Learned estimates of DFT results for possibly hypothetical materials (not simulated directly):

| Compound | Functional | Remark | Work of separation W_sep [J/m²] |
|---|---|---|---|
| Al(111) deposited on CaZrO3(001) | ML-r²SCAN+rVV10 | this method failed a lab check | 1.26 |
| Ta(110) deposited on SrO-terminated SrTiO3(001) | ML-r²SCAN+rVV10 | this method failed a lab check | 1.41 |